| Formula | Symmetry | System | Method | Remark | Result |
|---|---|---|---|---|---|
| Ti (10-11)/ZrSe2 monolayer contact | - | - | ML-r²SCAN+rVV10 with HSE06 band edges | this method failed a lab check | electron barrier 0.41 eV |
| CaPd2Na10 | No. 69 | neutral sodium vacancy, Na-rich | ML-r2SCAN meta-GGA | - | formation energy 0.39 eV |
| ScMnSi | No. 129 | - | ML-r2SCAN meta-GGA | - | resistivity at 300 K 86 μΩ cm |
| Y6Bi2SbSe3 | No. 12 | - | ML-HSE06 hybrid DFT | - | formation energy -1.58 eV/atom |
| NaSrSn3P3 | P1 | at 300 K | ML-r²SCAN+rVV10 | - | isotopically pure lattice thermal conductivity 1.73 W/(m K) |
| LaInAs2 | No. 61 | - | ML-HSE06 hybrid DFT | - | estimated band gap 0.60 eV |
| Hf3Mn2Ga | No. 123 | - | ML-PBEsol + spin-orbit coupling | - | resistivity at 300 K 36.4 μΩ cm |
| TiNi2Ga/ZnO (0001) contact | - | - | ML-r²SCAN with HSE06 band edges | this method failed a lab check | electron barrier -0.83 eV |
| Mg2ScFrS4 | No. 82 | - | ML-r2SCAN meta-GGA | without LO-TO splitting | highest zone-center phonon 384 cm-1 |
| AgZnCr4Se8 | F-43m | - | ML-r2SCAN meta-GGA | - | formation energy -0.75 eV/atom |
| In3MgCr | Cmcm | - | ML-r2SCAN meta-GGA | - | bulk modulus 53 GPa |
| NiAl (110)/MoSe2 monolayer contact | - | - | ML-r²SCAN+rVV10 with HSE06 band edges | this method failed a lab check | electron barrier 0.68 eV |
| CuFeCo2Al3 | No. 107 | - | ML-r2SCAN meta-GGA | - | bulk modulus 152 GPa |
| Na (110) on wolframite-structured ZnWO4 (010) | - | - | ML-r²SCAN+rVV10 | this method failed a lab check | work of separation 0.86 J/m² |
| InVO4·H2O | No. 2 | (1-10) surface plane, from the bulk band edges | ML-HSE06 hybrid DFT | - | ionization potential 8.60 eV |
| Cd2As3Te | No. 2 | - | ML-r2SCAN meta-GGA | - | electronic permittivity 12.0 |